Properties predicted by machine learning for real and hypothetical materials (not first-principles results).

CaHfMg2Fe8 [R3m]; ML-r2SCAN; d ln M/d ln V 0.8
Co2HfIn [Fm-3m]; ML-r2SCAN; d ln M/d ln V 1.6
PtCu6Si2 [P-62m]; ML-r2SCAN; d ln M/d ln V 1.7
RbZnCo2S2O11 [P-1]; ML-r²SCAN+U; d ln M/d ln V 0.1
Mg3Zr3Cu3Ru3O13 [Imma]; ML-r2SCAN; d ln M/d ln V 0.8
Ba6CrRh2 [Fmmm]; ML-r2SCAN; d ln M/d ln V 0.2
LaCo6Nb4 [P-6m2]; ML-r2SCAN; d ln M/d ln V 2.4
Hf10V8ZnGa [C2]; ML-r2SCAN; d ln M/d ln V 2.1
HfNbCu8Sn2 [F-43m]; ML-r2SCAN; d ln M/d ln V 1.8
CrMo [Pmma]; ML-r2SCAN; d ln M/d ln V 6.3
NiVO3 [P-1]; ML-r²SCAN+U; d ln M/d ln V 0.2
Zr4CoN2 [Cmcm]; ML-r2SCAN; d ln M/d ln V 4.1